According to ML-r2SCAN meta-GGA, rhombohedral CaGa2P2 in R-3m, No. 166 has a B0 of 72 GPa.
According to ML-r2SCAN meta-GGA, hexagonal K3Mo2O6F3 in P63/mmc, No. 194 has a valence-band hole effective mass of 5.0 m₀.